Properties predicted by machine learning for known or invented materials:

[an ML model of the study of adsorption in HSE06+D4 (starting from r2SCAN's structures)] CrMn3O4 (space group Pm-3n), (211) surface: S* adsorption energy ΔE_ads (hybrid DFT, HSE06+D4) = -1.52 eV
[ML-RPBE] Zn3Mn4Cr2C3(001) surface (space group C2/c): ΔE_ads(OH) at the RPBE level = -0.51 eV
[ML-RPBE] Ga3MnO6(32-51) surface (space group R-3): E_ads(H) from RPBE = -0.74 eV
[ML-RPBE] GaIn3N4(011) surface (space group Pmn2_1): E_ads(O) from RPBE = 1.88 eV
[an ML model of the study of adsorption in HSE06+D4 (starting from r2SCAN+rVV10's structures)] GaH4 (space group P21/c), (100) surface: adsorption energy E_ads of CO calculated using HSE06 with the D4 dispersion correction = -0.02 eV
[ML-RPBE] PdSn3S4 (space group P21/m), (102) surface: E_ads(H) from RPBE = 0.44 eV
[an ML model of the study of adsorption in HSE06 (starting from r2SCAN's structures)] Rh5Ga4Sn (space group P4/mmm), (212) surface: CH3 adsorption energy (HSE06) = 0.73 eV
[an ML model of the study of adsorption in HSE06 (starting from r2SCAN's structures)] Ga2SbP(001) surface (space group P-4m2): HSE06 ΔE_ads(H) = 0.27 eV
[ML-r²SCAN] MnAu5 (space group P-62m), (11-21) surface: r²SCAN ΔE_ads(S) = -0.84 eV
[ML-r²SCAN] Pt5RuFe2(041) surface (space group Pbam): r²SCAN ΔE_ads(H) = -0.64 eV
[an ML model of the study of adsorption in HSE06 (starting from r2SCAN's structures)] ZrCaFr2O4(121) surface (space group I-4): HSE06 ΔE_ads(H) = 0.00 eV
[an ML model of the study of adsorption in HSE06 (starting from r2SCAN's structures)] neptunocene (C16H16Np), (001) slab: HSE06 ΔE_ads(O) = 1.85 eV
[ML-RPBE] Pt3Ru2O12(001) surface (space group Cmm2): ΔE_ads(CO) at the RPBE level = -1.06 eV
[ML-BEEF-vdW, on RPBE's structures] Ba3B14(110) surface (space group P4/mmm): E_ads(O) from BEEF-vdW = -2.36 eV
[ML-RPBE] BiSc5Te5(010) surface (space group C2/m): E_ads(H) from RPBE = 0.38 eV
[ML-RPBE] MnNiU2 (space group Amm2), (111) surface: E_ads(H) from RPBE = -0.60 eV